At the ML-HSE06 level, Mg8CTe3S3 (R-3m) shows an estimated electronic band gap of 1.34 eV.
According to ML-r2SCAN+rVV10, a-(TiO2)0.621(B2O3)0.248(Y2O3)0.131 (remark: a learned potential made the glass) has a ρ of 3.67 g/cc.
At the ML model of a learned potential level, a-Si0.6Y0.23Al0.17O1.643N0.105 shows a ρ of 3.08 g/cc.
According to an ML model of a dielectric-dependent hybrid + SOC, KTa0.25Sb0.75O3/CaHfO3 on NaNbO3(001) (remark: this method failed a lab check) has a VBO (KTa0.25Sb0.75O3 relative to CaHfO3) of -0.55 eV.
At the ML-HSE06 level, Sr3Ga2MoO9 (#164) shows an estimated electronic band gap of 3.05 eV.
At the ML-HSE06 + SOC level, the interface of GaSb0.25As0.75 with Al0.625Ga0.375As0.4375Sb0.5625 on a (001) InP substrate (remark: this method failed a lab check) shows a VBO (GaAs0.75Sb0.25 relative to Al0.625Ga0.375As0.4375Sb0.5625) of 0.14 eV.
According to ML-r²SCAN, the (010) surface of MgGaTiN3 (Cc) has a specific surface energy of 1.83 J/m2.
At the ML-r²SCAN level, a neutral V vacancy in TaV2 (Fd-3m) (V-rich) shows a ΔE_f of 2.86 eV.
According to an ML model of a learned potential, amorphous Se43Si9S48 has a ρ of 2.80 g/cc.
At the ML-r²SCAN level, the (10-12) Zr2HfC3 surface (#164) shows a specific surface energy of 1.77 J/m2.
At the ML-r²SCAN level, Nb5B6 (#65) shows an α_V/3 at 300 K of 5.1 10⁻⁶/K.
According to ML-r2SCAN+rVV10, a-Ta42N58 (at.%, mass density 2.385 g cm⁻³) (remark: a learned potential made the glass) has an E_form of -1.24 eV per atom.